Task: estimate the ML-r²SCAN result for the (10-1) surface plane of YFeN2 (P21/c) (from the bulk band edges).
Answer: electron affinity 2.7 eV

Q: What does ML-r2SCAN+rVV10 give for the (10-1) surface plane of BaCaSiS4 (P21/m) (from the bulk band edges)?
A: The electron affinity is 1.6 eV.